Neural-network predictions.

When VIn2H9O12 (R-3m, No. 166) is calculated with ML-r2SCAN, the modulus of rigidity is 26.3 GPa.
When YAlPdPt (Pmma) is calculated with ML-r2SCAN, the modulus of rigidity is 42.4 GPa.